Approximate values: calculated results with some random noise added.

With approximate r2SCAN+rVV10, the work of interfacial separation for P4/mmm CuAu(101) on P-3m1 Mg3Nb6O11(01-12) (remark: this method failed a lab check: work of separation) is about 1.67 J/m².
The predicted work of interfacial separation for BeS(110) (F4̄3m) on top of Mg₂Sn(110) (Fm3̄m), using approximate r2SCAN+rVV10, is 0.52 J/m².
Using approximate r2SCAN+rVV10, we find that the work of interfacial separation for TiN(100) (Fm3̄m) on top of Er(0001) (P6₃/mmc) is 2.4 J/m².
If you need the work of separation (WoS) for the N-terminated Ta₂N(112̄1) (ε-Fe2N type)–Cu₃Au(111) interface, approximate r2SCAN+rVV10 gives 1.9 J/m².
For TaO₂(100) (P4₂/mnm) on top of LaCu₂(101̄1) (P6/mmm), the work of interfacial separation at the approximate r2SCAN+rVV10 level of theory is about 0.87 J/m².
If you need the work of interfacial separation for R-3 CaPtF6(12-32) on P63/mmc BN(0001), approximate r2SCAN+rVV10 gives 0.29 J/m².
The work of interfacial separation obtained with approximate r2SCAN+rVV10 for Ti₂N(110) (P4₂/mnm) on top of ZnTe(110) (F4̄3m) (remark: this method failed a lab check: work of separation) is 2.81 J/m².
For the work of separation (WoS) for the NaCl(001) (rock salt type)–Hf(0001) interface (remark: this method failed a lab check: a work of adhesion's change between two substrates), the approximate r2SCAN+rVV10 value is about 0.16 J/m².
Approximate r2SCAN+rVV10 predicts the work of separation (WoS) for AgMg(110) on AlN(10−10) (wurtzite structure) (remark: this method failed its lab check) to be about 1.9 J/m².
Going by approximate r2SCAN+rVV10, the work of interfacial separation for InSb(110) (F4̄3m) on top of AlF₃(011̄2) (R3̄c) should be about 0.6 J/m².
When CuZn(110) on LaAlO3(10−10) (rhombohedral perovskite structure) (remark: this method failed a lab check: a work of adhesion's change between two substrates) is treated with approximate r2SCAN+rVV10, the work of separation (WoS) is 0.79 J/m².
Method: approximate r2SCAN+rVV10; property: work of interfacial separation; structure: PtIn₂(110) (Fm3̄m) on top of Cu₂SiS₃(010) (Cc) (remark: this method failed a lab check: work of separation); value: 0.87 J/m².
Approximate r2SCAN+rVV10 predicts the work of separation (WoS) for Cu(111) on Pt2Si(112) (ThH2 structure) to be 3.41 J/m².
For TbZn(110) (Pm3̄m) on top of SnS(100) (Pnma) (remark: this method failed a lab check: work of separation), the work of interfacial separation at the approximate r2SCAN+rVV10 level of theory is 1.26 J/m².
Based on approximate r2SCAN+rVV10, the work of interfacial separation for Ni₂Si(100) (Pnma) on top of HfO₂(001) (P4₂/nmc) (remark: this method failed a lab check: work of separation) is estimated at 1.64 J/m².
